the TiAl2/AlGaN2(000-1) contact was studied in ML-r2SCAN with HSE06 band edges (remark: this method failed a lab check), where its electron Schottky barrier equals 1.3 eV.